A machine-learned model estimated all of the following values to approximate the stated functional; they are not calculations or measurements. Some random noise has been added.

We report the ML-predicted HSE06 pairing energy (neutral pair from neutral constituents, positive = bound) for P on As's site next to Te on As's site in zinc-blende AlAs (F-43m) as 0.9 eV.
Our ML-predicted HSE06 estimate of the incremental interstitial binding energy for the Ag_i defect bound to a vacancy whose nearest neighbours include four Te in diamond-cubic Ge (remark: all defects neutral) is 1.4 eV.
The ML-predicted r2SCAN prediction for the interfacial work of separation (both surfaces relaxed, impurity retained by the one that binds it more strongly) of Os(0001) on rutile-type TiO$_2$(100) with 1.2e15 atoms/cm² of hydrogen between them (remark: not checked against measurements) is about 0.28 J/m².
In the case of a vacancy of As next to interstitial Pd in cubic BAs (F-43m), the binding energy E_b (isolated defects minus complex) for neutral defects from ML-predicted HSE06 is about 6.2 eV.
For an oxygen atom occupying a silicon lattice site adjacent to a magnesium atom occupying a germanium lattice site (OSi–MgGe) in zinc-blende Si₀.₅Ge₀.₅ (alloy in an ordered configuration), the E_bind (neutral pair from neutral constituents, positive means attraction) at the ML-predicted HSE06 level of theory is 3.3 eV.
We consider a Ti_{Al}-Au_{Al} pair in alpha-Al2O3 (R-3c), for which the ML-predicted HSE06 binding energy Eb (neutral defects, > 0 is attractive) is 5.41 eV.
